1. BeS [P63mc], neutral S vacancy, S-rich: ML-DFT-HSE06 formation enthalpy 5.31 eV
2. (110) InN surface [F-43m, cubic], from the bulk band edges: ML-DFT-HSE06 VBM depth below vacuum 5.77 eV
3. Na3Ta2NbAg6S12 [Ama2, orthorhombic]: ML-DFT-HSE06 predicted E_gap 2.66 eV
4. CaEu3V4O12 [Pm, monoclinic]: ML-r2SCAN+U plasma energy ħω_p 0.85 eV
5. (113) MgPtTl5 surface [P4/mmm, tetragonal]: ML-DFT-r2SCAN electron work function 3.73 eV
6. NbPt deposited on ZrO2, with 7 O/nm² at the interface: ML-DFT-r2SCAN (remark: a learned potential made the glass; this method failed a lab check) effective metal work function 4.48 eV
7. Y2Sc4Al3Cu21 [P-4m2], (111) surface: an ML model of the study of adsorption in HSE06 (starting from r2SCAN's structures) OH adsorption energy (HSE06) -1.76 eV
8. Ti4P3 contact on H-terminated diamond(111): ML-r2SCAN with HSE06 band edges (remark: this method failed a lab check) barrier height ΦBn 4.81 eV
9. (01-1) SrBaNi(PO4)2 surface [P-1, triclinic], from the bulk band edges: ML-r2SCAN+U VBM depth below vacuum 6.57 eV
10. 1L-Bi2Se3 supported on Ta2Se: ML-r2SCAN+rVV10 with HSE06 band edges (remark: this method failed a lab check) barrier height ΦBn -0.78 eV
11. NaGaOS [Cmc21], at 300 K: ML-DFT-r2SCAN lattice thermal conductivity κl in the absence of isotopic disorder 5.3 W m-1 K-1
12. Rb2TlMo3F12 [C2/m]: ML-DFT-HSE06 predicted E_gap 3.44 eV